Task: estimate the ML-r2SCAN+rVV10 with HSE06 band edges result for I41/a SrMoO4(001) on P-4m2 Ga2AsP(100) [zincblende (110)], fit 2.
Answer: E_v(SrMoO4) - E_v(Ga2AsP) -3.95 eV

Q: What does ML-r2SCAN with HSE06 band edges give for the point defect Mg_{i} in Mg2B2Te2O11 (I-4) (remark: further charges may be stable)?
A: The transition level ε(+1/0) measured from the VBM is 3.69 eV.

Task: estimate the ML-r2SCAN+rVV10 result for the Cs2BaP2O7 (111) surface (C2/c).
Answer: valence band maximum below the vacuum level 4.85 eV

Task: estimate the ML model of a dielectric-dependent hybrid with spin–orbit coupling result for the BaHf0.75Ti0.25O3–La0.5Bi0.5Al0.5Ga0.5O3 heterointerface on a (001) KNb0.75Sb0.25O3 substrate (remark: this method failed a lab check).
Answer: E_c(La0.5Bi0.5Al0.5Ga0.5O3) - E_c(BaHf0.75Ti0.25O3) 0.20 eV